These calculated values have been blurred a little, so none is exact

Ga2O3, S_int(0), β-phase by approximate HSE06 -> diffusion barrier (along [0 1 0]) 0.33 eV
c-In2O3, C_O-Zr_In complex by approximate HSE06 (remark: at or just beyond a band edge in HSE06) -> ε(0/-1) referenced to the valence band edge 2.57 eV
monoclinic HfO2 [P21/c], first-neighbour pair formed by Sn substituting for Hf and substitutional F on the O site by approximate HSE06 -> neutral complex dissociation energy 1.19 eV
h-BN, N on B's site next to N on B's site by approximate HSE06 (remark: the host may rearrange around N_B–N_B(-1)) -> energy of the 0/-1 transition above the valence band top 4.37 eV
BAs, +1 state of interstitial Ag, zinc-blende by approximate HSE06 -> rate-limiting migration barrier (in all three dimensions) 0.81 eV
silicon, nearest-neighbor pair of a nitrogen interstitial and a carbon interstitial by approximate HSE06 -> depth of the 0/-1 level below the CBM 0.09 eV
rhombohedral LaAlO3, B_int(+3) by approximate r2SCAN -> migration enthalpy (within the (0 0 1) plane) 2.01 eV
GeO2 [P3121], Ga migration by the interstitial mechanism, α-quartz, charge +3 by approximate r2SCAN -> kinetic barrier to long-range diffusion (along [0 0 1]) 0.11 eV